Estimated by a model fitted to DFT

We ran estimated r²SCAN+rVV10 on P42/mnm MoO2(100) on Pm-3n Mo3Ge(110) and found that its work of separation (WoS) is 3.03 J/m².
When hexagonal Pd2Si(0001) on a rhombohedral KLaO2(0001) substrate is calculated with estimated r²SCAN+rVV10 (remark: this method failed a lab check: work of separation), the work of separation (WoS) is 0.53 J/m².